Machine-learning estimates, not calculations

[surrogate r2SCAN+rVV10] Fm-3m Co(100) on Pm-3m BaSnO3(110) (remark: this method failed a lab check: work of separation): work of separation = 2 J/m²
[surrogate r2SCAN+rVV10] orthorhombic Ir2Si(001)/rhombohedral NaErS2(0001) interface (remark: this method failed a lab check: work of separation): work of separation = 0.7 J/m²
[surrogate r2SCAN+rVV10] cubic HfO2(111)/InSe(0001) [P6_3/mmc] interface: work of separation = 0.2 J/m²
[surrogate r2SCAN+rVV10] monoclinic Nb2O5(100)/hexagonal BaAgSb(0001) interface: work of separation = 0.8 J/m²
[surrogate r2SCAN+rVV10] cubic BaZrO3(100)/hexagonal MoTe2(0001) interface: work of separation = 0.5 J/m²
[surrogate r2SCAN+rVV10] tetragonal Zr5Te4(110)/rhombohedral InF3(10-14) interface (remark: this method failed a lab check: work of separation): work of separation = 1.3 J/m²
[surrogate r2SCAN+rVV10] tetragonal PdHg(101)/rhombohedral Ni3C(01-12) interface: work of separation = 3.1 J/m²
[surrogate r2SCAN+rVV10] tetragonal CoPt(100)/orthorhombic Hf3AlN(001) interface: work of separation = 4.4 J/m²
[surrogate r2SCAN+rVV10] antifluorite Rh2P(100)/hexagonal Si3N4(10-10) interface (remark: this method failed a lab check: work of separation): work of separation = 3.3 J/m²
[surrogate r2SCAN+rVV10] tetragonal NbAs(101)/hexagonal MoTe2(0001) interface (remark: this method failed a lab check: work of separation): work of separation = 0.5 J/m²
[surrogate r2SCAN+rVV10] body-centered cubic Na(100)/cubic ScPt3(100) interface: work of separation = 2 J/m²
[surrogate r2SCAN+rVV10] bct In(110)/trigonal TiTe2(0001) interface: work of separation = 0.5 J/m²
[surrogate r2SCAN+rVV10] tetragonal Nb4N5(100)/δ-TaNi3(010) interface: work of separation = 3.3 J/m²
[surrogate r2SCAN+rVV10] body-centered cubic Ta(110)/orthorhombic InPO4(001) interface (remark: this method failed a lab check: work of separation): work of separation = 2.4 J/m²
[surrogate r2SCAN+rVV10] H-phase Ti2AlN(0001)/rhombohedral Th3N4(0001) interface (remark: this method failed a lab check: work of separation): work of separation = 3.6 J/m²
[surrogate r2SCAN+rVV10] Ca(111) on B-terminated MoB2(0001) (remark: this method has passed no lab check, and failed one on pairs that react): work of separation = 3.3 J/m²
[surrogate r2SCAN+rVV10] hexagonal La(0001)/body-centered cubic Ta(100) interface: work of separation = 2.8 J/m²
[surrogate r2SCAN+rVV10] body-centered cubic Nb(110)/ε-ZnO2H2(001) interface (remark: this method failed a lab check: work of separation): work of separation = 2.2 J/m²
[surrogate r2SCAN+rVV10] antiferroelectric PbZrO3(001)/tetragonal AcOCl(001) interface: work of separation = 0.8 J/m²
[surrogate r2SCAN+rVV10] cubic Fe(111)/hexagonal NbSe2(0001) interface: work of separation = 1.7 J/m²
[surrogate r2SCAN+rVV10] hexagonal Hf(10-11)/cubic GaP(110) interface (remark: this method failed a lab check: work of separation): work of separation = 2.9 J/m²
[surrogate r2SCAN+rVV10] CsCl-type YAg(100)/tetragonal CuAu(110) interface: work of separation = 3.2 J/m²
[surrogate r2SCAN+rVV10] AgMg(110) on baddeleyite-type HfO2(001) (remark: this method failed a lab check: a work of adhesion's change between two substrates): work of separation = 1.2 J/m²
[surrogate r2SCAN+rVV10] I4/m Hf5Te4(110) on Cc Cu2GeS3(010) (remark: this method failed a lab check: work of separation): work of separation = 1 J/m²
[surrogate r2SCAN+rVV10] hexagonal Ti2InN(0001)/rhombohedral Bi2Te2Se(0001) interface (remark: this method failed a lab check: work of separation): work of separation = 2.2 J/m²
[surrogate r2SCAN+rVV10] I4/mcm Zr2Si(211) on Pm-3m PdCu3(110): work of separation = 3.6 J/m²
[surrogate r2SCAN+rVV10] orthorhombic MoGe2(101)/cubic RbBr(100) interface (remark: this method failed a lab check: work of separation): work of separation = 0.5 J/m²
[surrogate r2SCAN+rVV10] Cu(111) on Y-terminated YB2(11−21) (remark: this method has passed no lab check, and failed one on pairs that react): work of separation = 2.2 J/m²
[surrogate r2SCAN+rVV10] fcc Cu(111)/orthorhombic PtGeSe(010) interface (remark: this method failed a lab check: work of separation): work of separation = 1.7 J/m²
[surrogate r2SCAN+rVV10] hexagonal Co(10-11)/hexagonal MnTe(10-10) interface (remark: this method failed a lab check: work of separation): work of separation = 1.6 J/m²
[surrogate r2SCAN+rVV10] P63/mmc TaS2(0001) on P6/mmm YCu5(0001): work of separation = 2.2 J/m²
[surrogate r2SCAN+rVV10] hexagonal Ti3Se4(10-10)/trigonal HfS2(0001) interface (remark: this method failed a lab check: work of separation): work of separation = 1 J/m²